Estimates, from a fitted model

For each compound: ML-estimated band-gap energy [eV]; ML-estimated formation enthalpy per atom [eV/at.]
Ag3GdSe3 is 1.2, -0.8
BaLa₀.₁Fe₀.₉O₂.₅ is 2.2, -2.5
ZnGa2Se2Te2 is 2.0, -0.63
Zn₀.₁Mn₀.₉Ga₂Se₄ is 2.5, -0.79
BiS₀.₁₅Se₀.₈₅I is 1.3, -0.36
K₃TeO₂F₅ is 4.5, -2.4
LiSc(SeO₃)₂ is 5.5, -2.0
S₂.₉₂Sb₂Se₀.₀₈ is 1.6, -0.28